Values estimated by a neural network.

With ML-r2SCAN+rVV10, we obtain for amorphous Sb39Ge15Se46 (remark: a learned potential made the glass) a modulus of elasticity of 23.5 GPa.
Calculations on Ba3NpZr2O9 (space group P-3m1, trigonal) with ML-DFT-r2SCAN yield an optical permittivity ε_opt of 4.61.